monoclinic C28P18N6 in C2/m | ML-r²SCAN+rVV10 | electron effective mass m*: 1.0 mₑ
rhombohedral Cr3InMg2S8 in R-3m | ML-DFT (r2SCAN) | electron effective mass m*: 1.1 mₑ
rhombohedral In2AgCsCl8 in R-3 | ML-r²SCAN+rVV10 | electron effective mass m*: 0.5 mₑ
monoclinic ScGaO3 in C2/c | ML-r²SCAN+rVV10, without spin-orbit coupling, over all directions | electron effective mass m*: 0.5 mₑ
trigonal ZnSrAsH in P3m1 | ML-DFT (r2SCAN) | electron effective mass m*: 0.21 mₑ
hexagonal HgO in P63/m | ML-DFT (r2SCAN) | electron effective mass m*: 0.5 mₑ
triclinic Si20H30N2O6P2 in P-1 | ML-r²SCAN+rVV10 | electron effective mass m*: 2.6 mₑ
monoclinic La2(C4O4)(SO4)2·4H2O in P21/c | ML-r²SCAN+rVV10 | electron effective mass m*: 10 mₑ
triclinic C4Na8N4O2Te in P-1 | ML-r²SCAN+rVV10 | electron effective mass m*: 1.2 mₑ
rhombohedral YLa3Cs4O8 in R-3m | ML-DFT (r2SCAN) | electron effective mass m*: 0.6 mₑ
monoclinic In11Te2S3Cl23 in Pm | ML-r²SCAN+rVV10 | electron effective mass m*: 0.5 mₑ
orthorhombic AlBa2RbTe4 in Pnma | ML-r²SCAN+rVV10 | electron effective mass m*: 0.7 mₑ
orthorhombic CdSmCsSe3 in Cmcm | ML-r²SCAN, without spin-orbit coupling, over all directions | electron effective mass m*: 0.5 mₑ
C16H22Br2N2 in P-1 | ML-r²SCAN+rVV10 | electron effective mass m*: 5 mₑ
MgSiN2 in Pna21 | ML-HSE06 with spin-orbit coupling where it matters, over all directions | electron effective mass m*: 0.4 mₑ
monoclinic Tl10AsPSe8F4 in P21 | ML-r²SCAN+rVV10 | electron effective mass m*: 0.8 mₑ
triclinic C10H28Cl4P4O4 in P-1 | ML-r²SCAN+rVV10 | electron effective mass m*: 2.5 mₑ
orthorhombic Hg3Li6Ge7Se22 in Imm2 | ML-r²SCAN+rVV10 | electron effective mass m*: 0.8 mₑ
tetragonal Be4SrBaN4 in I4/mcm | ML-HSE06 with spin-orbit coupling where it matters, over all directions | electron effective mass m*: 0.5 mₑ
KCsPtCl6 in P312 | ML-r²SCAN+rVV10 | electron effective mass m*: 6 mₑ
monoclinic HfLaF7 in P21/c | ML-DFT (r2SCAN) | electron effective mass m*: 28 mₑ
hexagonal AgNa5I6 in P63 | ML-r²SCAN+rVV10 | electron effective mass m*: 0.3 mₑ
monoclinic AgRbSiS3 in C2/m | ML-r²SCAN+rVV10 | electron effective mass m*: 0.6 mₑ
K2In2TeS3 in C2 | ML-r²SCAN+rVV10 | electron effective mass m*: 0.3 mₑ